## MoV2O5 (P-421m)
ML-r2SCAN results
predicted electronic band gap: 0.0 eV

## Mg15SnGe8Si8N32 (P1)
ML-r²SCANh results
heat of formation: -0.9 eV atom⁻¹

## CoGeS3 (P42/mnm)
ML-HSE06 results
high-frequency relative permittivity: 5.9

## Al2 Ba3 O12 Si3 (Ia-3d, no. 230), Ba_Al
ML-r²SCAN with HSE06 band edges results
remark: further charges may be stable
(0/-) charge transition level above the VBM: 1.6 eV

## PrNiGa2 (Cmmm)
ML-r2SCAN results
incompressibility: 95 GPa

## amorphous Ti69Si31 oxynitride with 21% N
ML-r2SCAN results
remark: a learned potential made the glass
ΔE_form: -2.5 eV atom⁻¹

## Zr5Si3 on AlGaAs2(001)
ML-r2SCAN results
interfacial energy: 0.2 J/m2

## PtSn on c-BN(001)
ML-r²SCAN with HSE06 band edges results
remark: this method failed a lab check
electron injection barrier: 3.4 eV

## amorphous Ge29Sb7Ga12Te52
ML-r²SCAN+D3 results
remark: a learned potential made the glass
predicted Eg excluding tail states: 1.0 eV

## O2 Sr1 Zn2 (I4_1/amd, no. 141)
ML-r2SCAN results
ion-clamped dielectric constant (r²SCAN): 5.0

## RbKMgCl4 (Pnma)
ML-r²SCAN, quasi-harmonic to first order results
direction-averaged linear expansion coefficient αL(300 K) computed with the r2SCAN functional: 34 ppm/K

## CaCoPdGe2 (P-31c)
ML-r2SCAN results
plasma frequency ωp: 3.3 eV